Machine-learning estimates, not calculations

Task: estimate the estimated r2SCAN+rVV10 result for MgBr2(0001) (P-3m1) on top of RbLuSe2(10-14) (R-3m).
Answer: interface separation energy 0.22 J/m2

Task: estimate the estimated r2SCAN+rVV10 result for NbPd3(101) (I4/mmm) on top of Au(111) (Fm-3m).
Answer: interface separation energy 3.85 J/m2

Q: What does estimated r2SCAN+rVV10 give for P42/mnm MnF2(100) on C2/m Zn2V2O7(111)?
A: The interface separation energy is 0.65 J/m2.

Task: estimate the estimated r2SCAN+rVV10 result for TaB2(0001) (P6/mmm) on top of Y5Si3(0001) (P6_3/mcm).
Answer: interface separation energy 3.72 J/m2

Task: estimate the estimated r2SCAN+rVV10 result for Ni2Si(100) (Pnma) on top of SrZnO2(100) (Pnma) (remark: this method failed a lab check: work of separation).
Answer: interface separation energy 1.49 J/m2

Task: estimate the estimated r2SCAN+rVV10 result for Tc(10-10) (P6_3/mmc) on top of NbP(001) (I4_1md).
Answer: interface separation energy 4.71 J/m2

Q: What does estimated r2SCAN+rVV10 give for Sr3SnO(110) (Pm-3m) on top of Au(110) (Fm-3m)?
A: The interface separation energy is 2.12 J/m2.

Task: estimate the estimated r2SCAN+rVV10 result for TiSi(210) (Pnma) on top of GdSb(100) (Fm-3m).
Answer: interface separation energy 1.63 J/m2

Q: What does estimated r2SCAN+rVV10 give for the Re(0001)/MoB2(01−12) interface (remark: this method has passed no lab check, and failed one on pairs that react)?
A: The work of interfacial separation per unit area is 4.27 J/m2.

Task: estimate the estimated r2SCAN+rVV10 result for Pt(100) (Fm-3m) on top of Sb2Te3(0001) (R-3m) (remark: this method failed a lab check: work of separation).
Answer: interface separation energy 1.88 J/m2

Task: estimate the estimated r2SCAN+rVV10 result for CuAl2(211) (I4/mcm) on top of Ni3P(100) (I-4).
Answer: interface separation energy 3.53 J/m2

Q: What does estimated r2SCAN+rVV10 give for MnSb(10-10) (P6_3/mmc) on top of BaAg5(0001) (P6/mmm)?
A: The interface separation energy is 1.34 J/m2.

Q: What does estimated r2SCAN+rVV10 give for Ce(001) on MgWO4(−111) (wolframite structure) (remark: this method failed a lab check: a work of adhesion's change between two substrates)?
A: The work of interfacial separation per unit area is 2.17 J/m2.

Task: estimate the estimated r2SCAN+rVV10 result for WB(001) (I4_1/amd) on top of PrOI(001) (P4/nmm) (remark: this method failed a lab check: work of separation).
Answer: interface separation energy 0.27 J/m2

Q: What does estimated r2SCAN+rVV10 give for Ti4O5(100) (I4/m) on top of Fe(100) (Im-3m)?
A: The interface separation energy is 3.58 J/m2.

Task: estimate the estimated r2SCAN+rVV10 result for MgSc2S4(100) (Fd-3m) on top of TlAlF4(001) (P4/mmm).
Answer: interface separation energy 0.25 J/m2

Task: estimate the estimated r2SCAN+rVV10 result for MgCN2(01-12) (R-3m) on top of Si2N2O(110) (Cmc2_1).
Answer: interface separation energy 1.34 J/m2

Task: estimate the estimated r2SCAN+rVV10 result for Cd(0001) (P6_3/mmc) on top of Ca2PI(0001) (R-3m) (remark: this method failed a lab check: work of separation).
Answer: interface separation energy 0.25 J/m2

Task: estimate the estimated r2SCAN+rVV10 result for LaRh(010) (Cmcm) on top of AlP(110) (F-43m) (remark: this method failed a lab check: work of separation).
Answer: interface separation energy 1.3 J/m2

Task: estimate the estimated r2SCAN+rVV10 result for Pnma TiSi(210) on P4/mmm CoPt(100).
Answer: interface separation energy 3.99 J/m2

Task: estimate the estimated r2SCAN+rVV10 result for NbB2(10-11) (P6/mmm) on top of RuO2(100) (P4_2/mnm).
Answer: interface separation energy 3.2 J/m2

Q: What does estimated r2SCAN+rVV10 give for WTe2(001) (Pmn2_1) on top of Ni3Se2(10-11) (R32)?
A: The interface separation energy is 0.38 J/m2.

Q: What does estimated r2SCAN+rVV10 give for P42/mnm RuO2(101) on P212121 BaGeO3(001) (remark: this method failed a lab check: work of separation)?
A: The interface separation energy is 1.09 J/m2.

Q: What does estimated r2SCAN+rVV10 give for Ru5Si3(010) (Pbam) on top of TaSi2(10-10) (P6_422)?
A: The interface separation energy is 5.17 J/m2.

Q: What does estimated r2SCAN+rVV10 give for TiIr3(100) (Pm-3m) on top of MgGeAs2(001) (I-42d) (remark: this method failed a lab check: work of separation)?
A: The interface separation energy is 3.38 J/m2.

Task: estimate the estimated r2SCAN+rVV10 result for Ni3Sn4(100) (C2/m) on top of TmMg(100) (Pm-3m).
Answer: interface separation energy 3.41 J/m2

Q: What does estimated r2SCAN+rVV10 give for InTe(100) (Fm-3m) on top of AlTi4N3(0001) (P6_3/mmc)?
A: The interface separation energy is 2.71 J/m2.

Q: What does estimated r2SCAN+rVV10 give for Pnma YCrO3(100) on P63mc BeO(10-10)?
A: The interface separation energy is 1.18 J/m2.

Task: estimate the estimated r2SCAN+rVV10 result for Pm-3m SmRh(100) on P-43m Cu3NbSe4(100) (remark: this method failed a lab check: work of separation).
Answer: interface separation energy 2.1 J/m2

Q: What does estimated r2SCAN+rVV10 give for Cu2O(111) (Pn-3m) on top of Rb2Te(111) (Fm-3m)?
A: The interface separation energy is 1 J/m2.

Q: What does estimated r2SCAN+rVV10 give for the Tl(0001)/LiAlO2(100) interface (remark: this method failed a lab check: a work of adhesion's change between two substrates)?
A: The work of interfacial separation per unit area is 0.37 J/m2.

Q: What does estimated r2SCAN+rVV10 give for Fm-3m Fe3Al(100) on Fm-3m Pb(100)?
A: The interface separation energy is 1.98 J/m2.